3C-SiC(001) with a HfZn<sub>2</sub> overlayer
functional: ML-r²SCAN
interfacial energy: 1.6 J m-2

GaAs(110) with a Ti<sub>5</sub>Sn<sub>3</sub> overlayer
functional: ML-r²SCAN
interfacial energy: 0.0 J m-2

α-Ga<sub>2</sub>O<sub>3</sub>(0001) with a TiSb<sub>2</sub> overlayer
functional: ML-r²SCAN
interfacial energy: -1.9 J m-2

In<sub>2</sub>AsP(110) with a Mo<sub>2</sub>N overlayer
functional: ML-r²SCAN
interfacial energy: 1.1 J m-2

BP(001) with an AuCu overlayer
functional: ML-r²SCAN
interfacial energy: 1.0 J m-2

AlN(000-1) with a CaSi overlayer
functional: ML-r²SCAN
interfacial energy: 1.6 J m-2

AlGaSb<sub>2</sub>(001) with an Yb overlayer
functional: ML-r²SCAN
interfacial energy: -2.1 J m-2

PdSn3 on InGaP2(110)
functional: ML-r²SCAN
interfacial energy: 0.6 J m-2